ML-r2SCAN with HSE06 band edges gives a Zn-site vacancy in Os4ZnAl6Si (space group P4mm) (remark: further charges may be stable) a trap level E_t − E_v (+/0) of 0.04 eV.
ML-DFT-r2SCAN predicts that ZrSbAu (space group P-6m2) has a heat of formation of -0.49 eV atom⁻¹.
ML-r2SCAN+rVV10 with HSE06 band edges predicts that the Ag(111)/scheelite-structured LiYF4(112) interface has an n-type barrier height of 4.11 eV.
ML-r2SCAN+rVV10 predicts that LaSb(100) [Fm-3m]/Ti2AlN(0001) [P6_3/mmc] (remark: this method failed a lab check) has a W_sep of 2.41 J/m².
ML-r2SCAN+rVV10 with HSE06 band edges predicts that Fm-3m Co(111) on P21/c Ba2TiO4(10-1) (remark: this method failed a lab check) has an n-type barrier height of 2.18 eV.
ML-r2SCAN+rVV10 with HSE06 band edges predicts that the Tl2O(0001) [R-3m]/KNbO3(100) [Amm2] interface has a valence band offset of Tl2O with respect to KNbO3 of 1.53 eV.
ML-r2SCAN+rVV10 gives F-43m CdTe(110) on R-3m CuAlO2(11-20) (remark: this method failed a lab check) a W_sep of 0.52 J/m².
ML-RPBE gives a SmMoO4Cl(001) slab (space group C2/m) a RPBE ΔE_ads(*H) of 0.35 eV.